1. orthorhombic Hf3Ir2NiInSb2 [Imm2], (130) facet: ML-PBEsol surface energy 1.88 J/m2
2. tetragonal SnGa5 [P4/mmm]: ML-r2SCAN predicted band gap 0.00 eV
3. Ge3N4 [P31c], C on N's site: ML-HSE06 (remark: further charges may be stable) transition level above valence band (0/-1) 2.19 eV
4. β-AlInxGa1−xO3 (x = 0.25)/β-Al1.5In0.25Ga0.25O3, pseudomorphic on β-Al0.25In0.25Ga1.5O3(001): an ML model of a dielectric-dependent hybrid with spin–orbit coupling (remark: this method failed a lab check) electron barrier from the first layer into the second 0.32 eV
5. trigonal RhB2O4F [P3_2], F self-interstitial (F_i): ML-HSE06 (remark: further charges may be stable) transition level above valence band (+1/0) 0.43 eV
6. β-Al0.25In0.5Ga1.25O3/β-Al1.25In0.25Ga0.5O3, pseudomorphic on β-Al0.5In0.25Ga1.25O3(−201): an ML model of a dielectric-dependent hybrid with spin–orbit coupling (remark: this method failed a lab check) hole barrier from the first layer into the second 0.51 eV
7. GaSb/AlxGa1−xSb (x = 0.8125), pseudomorphic on AlP0.1875Sb0.8125(001): ML-HSE06 with spin–orbit coupling (remark: this method failed a lab check) hole barrier from the first layer into the second 0.36 eV
8. orthorhombic zirconium(IV) nitride [Pnma], Ca replacing Zr (Ca_Zr): ML-HSE06 (remark: further charges may be stable) transition level above valence band (0/-1) 0.00 eV
9. tetragonal Cr5Nb3 [I4/mcm], (001) facet: an ML model of the study of adsorption in HSE06 (starting from r2SCAN's structures) adsorption energy of CO by HSE06 -3.02 eV
10. monolayer SnS2 on Bi(0001): ML-r2SCAN+rVV10 unrelaxed work of separation 0.32 J/m²
11. cubic strontium orthostannate [Fd-3m]: ML-HSE06 with spin-orbit coupling where it matters, over all directions mean electron effective mass 0.37 m_e
12. 1L BiOBr supported on NiSi2 (111): ML-r2SCAN+rVV10 with HSE06 band edges (remark: this method failed a lab check) electron barrier -0.22 eV
13. Fe78B15Ta7 amorphous alloy: ML-r2SCAN (remark: a learned potential made the glass) density 8.50 g/cm³
14. In0.25Al0.6875Ga0.0625N/GaN, pseudomorphic on GaN(10−10): ML-HSE06 with spin–orbit coupling (remark: this method failed a lab check) electron barrier from the first layer into the second -0.02 eV
15. monoclinic Pt9ZnGa2 [Cm]: ML-r2SCAN shear modulus 69 GPa
16. orthorhombic YInO4 [Cmmm], temperature: 300: ML-r2SCAN mean lattice thermal conductivity with one isotope of each element at 300 K by the Boltzmann equation in r2SCAN 15.7 W/(m K)